Learned estimates of DFT results for materials that may not exist:

With ML-r2SCAN+rVV10, we obtain for the Mo$_{3}$B$_{2}$(201) [P4/mbm]/Pt$_{2}$Si$_{3}$(10$\bar{1}$0) [P6$_{3}$/mmc] interface a shortest distance across of 2.00 Å.
With ML-r2SCAN+rVV10, we obtain for the Pt$_{2}$Si(112) [I4/mmm]/YScO$_{3}$(001) [Pnma] interface a shortest distance across of 1.72 Å.
With ML-r2SCAN+rVV10, we obtain for the LiI(100) [Fm$\bar{3}$m]/Ge(110) [Fd$\bar{3}$m] interface, fit 2 a shortest distance across of 2.73 Å.
Calculations on the Sr$_{2}$Si(100) [Pnma]/ZrO$_{2}$(001) [P4$_{2}$/nmc] interface, fit 2 with ML-r2SCAN+rVV10 yield a shortest distance across of 2.41 Å.
With ML-r2SCAN+rVV10, we obtain for Pnnm FeP2(101) on P4/nmm NdOCl(001) a shortest distance across of 2.69 Å.
Calculations on the Ta$_{3}$B$_{2}$(100) [P4/mbm]/Gd$_{2}$BiO$_{2}$(001) [I4/mmm] interface, fit 4 with ML-r2SCAN+rVV10 yield a shortest distance across of 2.54 Å.
With ML-r2SCAN+rVV10, we obtain for the NdMg$_{2}$(100) [Fd$\bar{3}$m]/Ca$_{4}$P$_{2}$O(001) [I4/mmm] interface a shortest distance across of 2.74 Å.
Calculations on the W(100) [Im$\bar{3}$m]/ZrO$_{2}$(110) [P2$_{1}$/c] interface, fit 2 with ML-r2SCAN+rVV10 yield a shortest distance across of 2.00 Å.
Calculations on the IrO$_{2}$(110) [P4$_{2}$/mnm]/YF$_{3}$(010) [Pnma] interface with ML-r2SCAN+rVV10 yield a shortest distance across of 2.06 Å.
With ML-r2SCAN+rVV10, we obtain for the B$_{13}$C$_{2}$(01$\bar{1}$2) [R$\bar{3}$m]/Dy$_{2}$O$_{3}$(110) [Ia$\bar{3}$] interface a shortest distance across of 1.43 Å.
Calculations on Fm-3m HoS(100) on R32 Ni3S2(01-12) with ML-r2SCAN+rVV10 yield a shortest distance across of 2.44 Å.
With ML-r2SCAN+rVV10, we obtain for the TiAl(110) [P4/mmm]/IrSb$_{3}$(110) [Im$\bar{3}$] interface a shortest distance across of 2.46 Å.
With ML-r2SCAN+rVV10, we obtain for the SrPd$_{2}$(100) [Fd$\bar{3}$m]/ZnS(110) [F$\bar{4}$3m] interface a shortest distance across of 2.38 Å.
Calculations on the MgAl$_{2}$O$_{4}$(100) [Fd$\bar{3}$m]/Ta(110) [Im$\bar{3}$m] interface with ML-r2SCAN+rVV10 yield a shortest distance across of 2.07 Å.
Calculations on the BaTiO$_{3}$(100) [Amm2]/ZrO$_{2}$(100) [Pca2$_{1}$] interface with ML-r2SCAN+rVV10 yield a shortest distance across of 1.91 Å.
With ML-r2SCAN+rVV10, we obtain for the Ti$_{3}$Se$_{4}$(10$\bar{1}$0) [P6$_{3}$/m]/GaN(110) [F$\bar{4}$3m] interface a shortest distance across of 1.93 Å.